Machine-learning estimates, not calculations

crystal, system, functional, result
monoclinic HfO2, Be_Hf-Si_Hf complex, ML-estimated HSE06, binding energy of the complex formed via Be_Hf(+1) + Si_Hf(+1) → Be_Hf–Si_Hf(+2) 1.02 eV
4H-SiC, nearest-neighbour configuration of the F-on-C substitution and an interstitial Co atom, surrogate HSE06, binding energy (positive if they attract) (F_C(+2) + Co_i(+1) → F_C–Co_i(+3)) -0.17 eV
theta-Al2O3, nearest-neighbor pair of the Al vacancy and a Zn atom occupying an Al site, estimated HSE06, neutral-state association energy 0.45 eV